formula, symmetry, functional, shear elastic modulus [GPa]
SnIn₂Se, I-42d, ML-r²SCAN, 17.3
BaIn₃GePRh₉, P-4m2, ML-r²SCAN, 57
AuCd₃ScMg₃N, Pmm2, ML-r²SCAN, 38.6
Au₆Pt₆CuAl₂Ti₃, P-62m, ML-r²SCAN, 58
FeGa₆AlN₈, Cc, ML-r²SCAN, 105
Al₁₃In₁₆, I-43m, ML-r²SCAN, 11.3
Sc₂ZrMgYO₂, P4/mmm, ML-r²SCAN, 61
NiAuSr₂, R-3m, ML-r2SCAN+rVV10, 12.6
Al₂Ir₆Sc₆BaAs₂, P-4m2, ML-r²SCAN, 54
AgY₅Ge₂, I4/mcm, ML-r²SCAN, 32.0
SrAl2O4, I-4, ML-r2SCAN+rVV10, 36.8
Ba2InNbO6, P4mm, ML-r2SCAN+rVV10, 82